crystal  symmetry  functional  bulk modulus K [GPa]
trigonal SrCo₄B₄  P321  ML-r²SCAN  190